At the ML-DFT-HSE06 level, SrNb4O11 [P6322] shows an electronic contribution to the polarizability of 28.8 Å³ per formula unit.

At the ML-r2SCAN and HSE06 level, Ra2CuSi2O7 [P-421m] shows an electronic contribution to the polarizability of 18.3 Å³ per formula unit.

According to ML-r2SCAN+U and HSE06, monoclinic NiMgAs$_{4}$O$_{12}$ [C2/c] has an electronic contribution to the polarizability of 21.1 Å³ per formula unit.

At the ML-DFT-HSE06 level, rhombohedral ZnAg$_{6}$F$_{8}$ [R-3] shows an electronic contribution to the polarizability of 20.8 Å³ per formula unit.